## sodium bismuth fluoride in I41/a
ML-DFT-r2SCAN results
valence-band hole effective mass within the ab plane: 3.6 m0

## RbNaRe2O8 in I41/amd
ML-DFT-r2SCAN results
valence-band hole effective mass within the ab plane: 7.1 m0

## GaBe3N3 in P63/m
ML-DFT-r2SCAN results
valence-band hole effective mass within the ab plane: 1.57 m0

## BaSnB2O6 in R-3c
ML-DFT-r2SCAN results
valence-band hole effective mass within the ab plane: 2.23 m0